Output of a DFT surrogate for real and hypothetical materials (not simulated directly).

ML-r2SCAN+rVV10 with HSE06 band edges run on TiAl(101)/BaO(110) interface finished: ΦBn = -0.06 eV
ML-r2SCAN+rVV10 with HSE06 band edges run on Ni(111)/Li₂SiO₃(100) interface finished: ΦBn = 3.40 eV
ML-r2SCAN+rVV10 with HSE06 band edges run on NiAl(110)/MgGa₂O₄(001) interface finished: ΦBn = 1.26 eV
ML-r2SCAN+rVV10 with HSE06 band edges run on Cu(111)/LaGaO₃(120) interface finished: ΦBn = 2.44 eV